These calculated values have been blurred a little, so none is exact

nickel disilicide (space group Fm3̄m), vacancy-mediated Mo diffusion on the Ni sublattice, fluorite-type | approximate r2SCAN meta-GGA (remark: In r2SCAN the search met a form with two or more host atoms on other elements' sites, 2.7 eV under the path's top; The r2SCAN search in 96 sites also met a path whose top is at only about 2.5 eV) | migration barrier in all three dimensions 3.28 eV
InGaAs2 (space group P-4m2), Co migration by the interstitial mechanism, ordered zinc-blende, charge +1, unpaired electrons: 2 | approximate r2SCAN meta-GGA (remark: The search reached its limit of time before it had tried every likely hop, so a lower path is likelier than usual) | migration energy in the (0 0 1) plane 0.24 eV
zirconium orthosilicate (space group I4₁/amd), Hᵢ migration, zircon-type, +1 charge state | approximate HSE06 hybrid DFT | [0 0 1] migration barrier 0.49 eV
silicon nitride (space group P6₃/m), Snᵢ migration, β-phase, +2 charge state | approximate HSE06 hybrid DFT | [0 0 1] migration barrier 0.08 eV
silicon dioxide (space group P3₂21), Liᵢ migration, α-quartz, +1 charge state | approximate HSE06 hybrid DFT | [0 0 1] migration barrier 0.28 eV
Cu2O (space group Pn-3m), Pd migration by the interstitial mechanism, cuprite, charge 0 | approximate r2SCAN meta-GGA | migration barrier in all three dimensions 0.47 eV
boron arsenide (space group F4̄3m), vacancy-mediated Si diffusion on the B sublattice, zinc-blende, -2 charge state | approximate r2SCAN meta-GGA | migration barrier in all three dimensions 3.63 eV
tungsten diselenide (space group P6₃/mmc), Siᵢ migration, bulk 2H, +2 charge state | approximate r2SCAN meta-GGA | migration energy in the (0 0 1) plane 1.1 eV
TiO2 (space group P42/mnm), S migration by the vacancy mechanism, rutile, on O's site, paired with a vacancy of O, charge +2 | approximate r2SCAN meta-GGA | migration energy in the (0 0 1) plane 1.63 eV
strontium titanium oxide (space group I4/mcm), Zrᵢ migration, tetragonal, +4 charge state | approximate HSE06 hybrid DFT | migration barrier in all three dimensions 3.06 eV
aluminium oxide (space group R3̄c), Hᵢ migration, corundum, -1 charge state | approximate r2SCAN meta-GGA | migration barrier in all three dimensions 1.16 eV
BeO (space group P63mc), H migration by the interstitial mechanism, wurtzite, charge -1 | approximate r2SCAN meta-GGA | migration energy in the (0 0 1) plane 1.32 eV
La2O3 (space group P-3m1), Be migration by the vacancy mechanism, hexagonal, on La's site, paired with a vacancy of La, charge -4 | approximate HSE06 hybrid DFT (remark: The guest and the vacancy have formal charges of one sign, so they may repel, and be kept together only by the definition) | migration energy in the (0 0 1) plane 1.02 eV
InP (space group F-43m), K migration by the interstitial mechanism, zinc-blende, charge +1 | approximate r2SCAN meta-GGA | migration barrier in all three dimensions 1.23 eV
cobalt (space group P6₃/mmc), vacancy-mediated In diffusion on the Co sublattice, hcp | approximate r2SCAN meta-GGA | migration barrier in all three dimensions 0.98 eV
HZO (space group Pc), Coᵢ migration, ordered ferroelectric, +3 charge state | approximate HSE06 hybrid DFT (remark: At the highest saddle the closed shell isn't the lowest electronic state; If the spin changes on the way, to 2 unpaired electrons, the barrier in r2SCAN in the smaller cell could be as low as 3.18 eV; If the spin changes on the way, to 4 unpaired electrons, the barrier in r2SCAN could be as low as 2.86 eV; If the spin changes on the way, to 4 unpaired electrons, the barrier in HSE06 could be as low as 2.88 eV) | [1 0 0] migration barrier 4.07 eV